Machine-learning estimates, not calculations

Within ML-predicted r²SCAN+rVV10, Im-3m W(100) on I4/mcm RbN3(001) (remark: this method failed a lab check: work of separation) is found to have a work of separation of 1.83 J/m².